Surrogate-model predictions for possibly hypothetical materials.

With ML-HSE06 hybrid DFT, we obtain for a F substitutional on O (F_O) in Pr₂(HPO₃)₃·H₂O in #14 (remark: further charges may be stable; 4f levels left out) a charge-state transition level (1+/0) referenced to the VBM of 4.38 eV.

Calculations on a vanadium substitutional on Zn in ordered ZnTe₀.₂₅Se₀.₇₅ in #215 with ML-HSE06 hybrid DFT (remark: further charges may be stable) yield a charge-state transition level (1+/0) referenced to the VBM of 0.96 eV.

With ML-DD-RSH-CAM, we obtain for a Sn substitutional on In (Sn_In) in ordered In₀.₅Ga₀.₅Te in #160 (remark: further charges may be stable) a charge-state transition level (1+/0) referenced to the VBM of 0.67 eV.

Calculations on F vacancy in C35H30BrFN4O4 in P1 with ML-r2SCAN+rVV10 with HSE06 band edges (remark: further charges may be stable) yield a charge-state transition level (1+/0) referenced to the VBM of 0.55 eV.

With ML-HSE06 hybrid DFT, we obtain for a Zn substitutional on C (Zn_C) in C₁₄H₁₀N₂O in #2 (remark: further charges may be stable) a charge-state transition level (1+/0) referenced to the VBM of 0.95 eV.

Calculations on an As substitutional on Ge (As_Ge) in wurtzite-derived cadmium germanium nitride with ML-HSE06 hybrid DFT (remark: further charges may be stable) yield a charge-state transition level (1+/0) referenced to the VBM of 2.24 eV.

Calculations on an In vacancy (V_In) in In₄Pt₃O₁₂ in #1 with ML-r2SCAN with HSE06 band edges (remark: further charges may be stable) yield a charge-state transition level (1+/0) referenced to the VBM of 0.59 eV.

With ML-DD-RSH-CAM, we obtain for a native S interstitial (Sᵢ) in silver gallium sulfide in #33 (remark: further charges may be stable) a charge-state transition level (1+/0) referenced to the VBM of 0.78 eV.

Calculations on a C substitutional on Se (C_Se) in AgCdInSe₃ in #8 with ML-r2SCAN+rVV10 with HSE06 band edges (remark: further charges may be stable) yield a charge-state transition level (1+/0) referenced to the VBM of 0.06 eV.

Calculations on a Pt vacancy (V_Pt) in Cs₂Pt(CN)₄ in #74 with ML-r2SCAN with HSE06 band edges (remark: further charges may be stable) yield a charge-state transition level (1+/0) referenced to the VBM of 2.37 eV.

With ML-r2SCAN with HSE06 band edges, we obtain for interstitial H in CdO in Fm-3m (remark: further charges may be stable) a charge-state transition level (1+/0) referenced to the VBM of 0.93 eV.

With ML-DD-RSH-CAM, we obtain for a Si substitutional on Al (Si_Al) in ordered Ga₀.₅Al₀.₅As in #160 (remark: further charges may be stable) a charge-state transition level (1+/0) referenced to the VBM of 1.91 eV.

Calculations on interstitial F in LiAsF6 in R-3 with ML-DD-RSH-CAM (remark: further charges may be stable) yield a charge-state transition level (1+/0) referenced to the VBM of 3.74 eV.

Calculations on a H interstitial defect (Hᵢ) in zincblende magnesium telluride with ML-r2SCAN+rVV10 with HSE06 band edges (remark: further charges may be stable) yield a charge-state transition level (1+/0) referenced to the VBM of 1.51 eV.

Calculations on a K substitutional on Ba (K_Ba) in Ba₂MgGa₂P₄ in #12 with ML-HSE06 hybrid DFT (remark: further charges may be stable) yield a charge-state transition level (1+/0) referenced to the VBM of 0.04 eV.

With ML-DD-RSH-CAM, we obtain for a P vacancy (V_P) in ordered Mg₀.₅Cd₀.₅SiP₂ in #82 (remark: further charges may be stable) a charge-state transition level (1+/0) referenced to the VBM of 1.06 eV.

Calculations on a Pr substitutional on Cd (Pr_Cd) in cadmium telluride in #181 with ML-HSE06 hybrid DFT (remark: further charges may be stable; 4f levels left out) yield a charge-state transition level (1+/0) referenced to the VBM of 0.92 eV.

Calculations on a La substitutional on Hg (La_Hg) in Sr₂HgGeTe₄ in #121 with ML-r2SCAN+rVV10 with HSE06 band edges (remark: further charges may be stable) yield a charge-state transition level (1+/0) referenced to the VBM of 0.78 eV.

With ML-r2SCAN+rVV10 with HSE06 band edges, we obtain for a F substitutional on S (F_S) in zirconium disulfide in #164 (remark: further charges may be stable) a charge-state transition level (1+/0) referenced to the VBM of 1.66 eV.

With ML-r2SCAN+rVV10 with HSE06 band edges, we obtain for a Li interstitial defect (Liᵢ) in ordered InAs₀.₈₇₅P₀.₁₂₅ in #216 (remark: further charges may be stable) a charge-state transition level (1+/0) referenced to the VBM of 0.55 eV.

Calculations on a N substitutional on O (N_O) in GdBiV₆O₁₈ in #1 with ML-HSE06 hybrid DFT (remark: further charges may be stable) yield a charge-state transition level (1+/0) referenced to the VBM of 1.11 eV.

Calculations on a Cr substitutional on Sc (Cr_Sc) in yttrium scandate in #73 with ML-DD-RSH-CAM (remark: further charges may be stable) yield a charge-state transition level (1+/0) referenced to the VBM of 2.19 eV.

With ML-HSE06 hybrid DFT, we obtain for an O substitutional on N (O_N) in orthorhombic magnesium tin nitride (remark: further charges may be stable) a charge-state transition level (1+/0) referenced to the VBM of 2.31 eV.

Calculations on a F substitutional on S (F_S) in Sm₃GaS₆ in #36 with ML-HSE06 hybrid DFT (remark: further charges may be stable; 4f levels left out) yield a charge-state transition level (1+/0) referenced to the VBM of 2.87 eV.